Formula  Space group  Theory  Plasma frequency ωp [eV]
GaPt3Ni  #99  ML-r2SCAN meta-GGA  5.5